A fitted model's guesses for materials that may not exist (not simulated directly).

crystal	theory	remark	n-type Schottky barrier [eV]
monolayer SnO on NiTe2	ML-r²SCAN+rVV10 with HSE06 band edges	this method failed a lab check	2.08
1L-MoSi<sub>2</sub>N<sub>4</sub> contacted by RuO<sub>2</sub>(110)	ML-r²SCAN+rVV10 with HSE06 band edges	this method failed a lab check	1.49